Please note that all values here are machine-learned estimates of the indicated method's results, not actual calculations or measurements. Some random noise has been added.

For Ag(001) deposited over 1/4 ML of S on tungsten carbide-type TaN(10-10) (remark: not checked against measurements), the ML-predicted r2SCAN relaxed separation work is about 0.36 J/m2.
The entry for an extra Fe atom between lattice sites sitting between the Cd (hcp) film and the SiGe(110) surface (remark: an idealized interface) records the ML-predicted r2SCAN interfacial dopant segregation energy as -0.96 eV.
Next is Zn at a site normally held by Mo adjacent to O substituting for Se in monolayer MoSe2, where ML-predicted HSE06 puts the neutral-state binding energy at 0.06 eV.
For a system consisting of a film of Sb(0001) on C54-type TiSi2(001) with H at 12.4 atoms per nm² at the interface (remark: not checked against measurements), the ML-predicted r2SCAN relaxed interfacial work of separation is 0.22 J/m2.
The pair binding energy obtained with ML-predicted HSE06 for interstitial Mn immediately neighbouring S substituting for N in GaN (P63mc) (remark: all defects neutral) is 1.12 eV.
With the ML-predicted r2SCAN functional, the relaxed film-substrate work of separation for rock salt-type ZrN(001) coated with CuZn(110), with 6.4e14 S atoms per square centimetre at the boundary (remark: not checked against measurements) works out to 0.94 J/m2.
ML-predicted HSE06 predicts the pair binding energy for an empty O lattice site directly beside Be at a site normally held by Zr in monoclinic ZrO2 (remark: all defects neutral) to be 6.1 eV.
What does ML-predicted HSE06 give for the binding energy (drop in energy from two distant neutral defects to one neutral pair) of the S_i defect in the first coordination shell of an interstitial N atom in Si3N4 (P63/m)? about 3.5 eV.
Applied to the interface between Ag(111) and pseudobrookite-type Ta3N5(110) containing 8.9 atoms of O per square nanometre (remark: this method failed its lab check), ML-predicted r2SCAN+rVV10 gives the interfacial work of separation as 1.7 J/m².
In this work, the interfacial dopant segregation energy for an interstitial Zn atom in the interfacial region of Pt2Ge/Ge(001) (remark: an idealized interface) at the ML-predicted r2SCAN level is -2.5 eV.
The ML-predicted HSE06 data give the binding energy of the added interstitial for one Cu atom in an interstitial position added to a monovacancy with three P substituted in its first shell in Ge (Fd-3m) (remark: all defects neutral) as about 3.8 eV.
This section concerns a film of Sb(0001) on Ta-ended ε-Fe2N-type Ta2N(0001) with 5.5e14 atoms/cm² of S at the interface (remark: this method has passed no lab check, and failed one on pairs that react), whose relaxed film-substrate work of separation in ML-predicted r2SCAN+rVV10 is 0.81 J/m².
The ML-predicted r2SCAN number for the segregation energy per atom (most stable interface position minus a position inside the semiconductor) of an interface between Pb (fcc) and Ge(001) containing interstitial Zr (remark: an idealized interface) is -2.0 eV.
We consider orthorhombic Si2N2O containing Ru at an interstitial site and a single B atom replacing Si as nearest neighbours, for which the ML-predicted HSE06 binding energy (cost of moving the two defects far apart, all species neutral) is 5.0 eV.
Result for Se occupying one N site and N at an interstitial site side by side in BN (F-43m), ML-predicted HSE06 level, binding energy (drop in energy from two distant neutral defects to one neutral pair): about 3.3 eV.
For MoSi2(001) (molybdenum disilicide structure) coated with Co(0001), with a sheet density of 1.3e15 Cl atoms per cm² at the boundary (remark: this method has passed no lab check, and failed one on pairs that react), the relaxed separation energy per unit area expected from ML-predicted r2SCAN+rVV10 is 2.1 J/m².
We report the ML-predicted r2SCAN minimum segregation energy (interface minus semiconductor interior, at the most favourable site) for a single In atom replacing Ge at the interface of PtGe2 (CaCl2 type) on Ge(001) (remark: an idealized interface) as about -1.5 eV.
